Machine-learning estimates, not calculations

* Cu(001) bonded to Ru-terminated RuSi(111) (caesium chloride type): ML-predicted r2SCAN+rVV10 (remark: this method has passed no lab check, and failed one on pairs that react) work of separation W_sep 3.19 J/m²
* V3Si(100) (Pm-3n) on PtO2(010) (Pnnm): ML-predicted r2SCAN+rVV10 (remark: this method failed a lab check: work of separation) work of separation W_sep 5.94 J/m²
* TiB(210) (Pnma) on Na(100) (Im-3m): ML-predicted r2SCAN+rVV10 work of separation W_sep 1.05 J/m²
* P4/mmm FePd(101) on I4/mmm Rb2HgO2(001): ML-predicted r2SCAN+rVV10 (remark: this method failed a lab check: work of separation) work of separation W_sep 0.46 J/m²
* ScS(100) (Fm-3m) on NiSb(10-10) (P63/mmc): ML-predicted r2SCAN+rVV10 work of separation W_sep 1 J/m²
* PdGa(110) (P213) on Nb(110) (Im-3m): ML-predicted r2SCAN+rVV10 work of separation W_sep 3.55 J/m²
* ZrPtGe(100) (Pnma) on LiPb(10-11) (R-3m): ML-predicted r2SCAN+rVV10 work of separation W_sep 2.36 J/m²
* TaC(100) (Fm-3m) on MoS2(0001) (P63/mmc): ML-predicted r2SCAN+rVV10 (remark: this method failed a lab check: work of separation) work of separation W_sep 0.71 J/m²
* TaNi3(010) (Pmmn) on TiIr3(100) (Pm-3m): ML-predicted r2SCAN+rVV10 work of separation W_sep 5.24 J/m²
* RuO2(100) (P42/mnm) on ThGe(100) (Fm-3m): ML-predicted r2SCAN+rVV10 work of separation W_sep 3.03 J/m²
* Sr4As2O(001) (I4/mmm) on K2UO4(001) (I4/mmm): ML-predicted r2SCAN+rVV10 work of separation W_sep 0.53 J/m²
* MgPd(100) (Pm-3m) on Co2AlSi2(11-20) (P-3m1): ML-predicted r2SCAN+rVV10 work of separation W_sep 3.15 J/m²
* Cr(110) (Im-3m) on CuPN2(110) (I-42d): ML-predicted r2SCAN+rVV10 (remark: this method failed a lab check: work of separation) work of separation W_sep 3.62 J/m²
* Au(001) on PtSi(210) (MnP structure): ML-predicted r2SCAN+rVV10 (remark: this method has passed no lab check, and failed one on pairs that react) work of separation W_sep 2.34 J/m²
* CoSi(100) (P213) on TiRu(110) (Pm-3m): ML-predicted r2SCAN+rVV10 work of separation W_sep 4.45 J/m²
* WN(0001) (P-6m2) on Ti3O(10-10) (P-31c): ML-predicted r2SCAN+rVV10 work of separation W_sep 5.22 J/m²
* TbZn(111) (Pm-3m) on LiOH(001) (P4/nmm): ML-predicted r2SCAN+rVV10 (remark: this method failed a lab check: work of separation) work of separation W_sep 0.97 J/m²
* YSb(100) (Fm-3m) on V8N(110) (P42/mnm): ML-predicted r2SCAN+rVV10 work of separation W_sep 2.6 J/m²
* TaIr3(100) (Pm-3m) on DyCl3(001) (Cmcm): ML-predicted r2SCAN+rVV10 (remark: this method failed a lab check: work of separation) work of separation W_sep 0.96 J/m²
* Pt(100) (Fm-3m) on AlInN2(100) (Pmc21) [wurtzite (11-20)]: ML-predicted r2SCAN+rVV10 (remark: this method failed a lab check: work of separation) work of separation W_sep 2.97 J/m²
* Hf3AlN(001) (Cmcm) on TiN(100) (Fm-3m): ML-predicted r2SCAN+rVV10 work of separation W_sep 2.17 J/m²
* P21/m TaSe3(001) on Fd-3m Bi2Ir2O7(110): ML-predicted r2SCAN+rVV10 work of separation W_sep 1.52 J/m²
* AlB2(0001) (P6/mmm) on Os(10-11) (P63/mmc): ML-predicted r2SCAN+rVV10 work of separation W_sep 5.45 J/m²
* PdCoO2(0001) (R-3m) on CuAl(10-1) (C2/m): ML-predicted r2SCAN+rVV10 work of separation W_sep 4.88 J/m²
* Pmmn Ag3Sn(001) on Pmn21 Cu2CdSiS4(110): ML-predicted r2SCAN+rVV10 (remark: this method failed a lab check: work of separation) work of separation W_sep 0.63 J/m²
* Fe3O4(100) (Fd-3m) on Pd3Sn(110) (Pm-3m): ML-predicted r2SCAN+rVV10 work of separation W_sep 1.73 J/m²
* Nb4N5(001) (I4/m) on B(01-12) (R-3m): ML-predicted r2SCAN+rVV10 (remark: this method failed a lab check: work of separation) work of separation W_sep 2.64 J/m²
* Cu6Sn5(001) (C2/c) on ScNiSb(110) (F-43m): ML-predicted r2SCAN+rVV10 (remark: this method failed a lab check: work of separation) work of separation W_sep 1.9 J/m²
* NbP(001) (I41md) on CrSBr(001) (Pmmn): ML-predicted r2SCAN+rVV10 (remark: this method failed a lab check: work of separation) work of separation W_sep 0.84 J/m²
* TaNi2(110) (I4/mmm) on SnS(100) (Pnma): ML-predicted r2SCAN+rVV10 (remark: this method failed a lab check: work of separation) work of separation W_sep 1.87 J/m²
* InSb(100) (F-43m) on LaBr3(11-20) (P63/m): ML-predicted r2SCAN+rVV10 work of separation W_sep 0.23 J/m²
* AuSn(10-10) (P63/mmc) on CrO2(100) (P42/mnm): ML-predicted r2SCAN+rVV10 work of separation W_sep 1.2 J/m²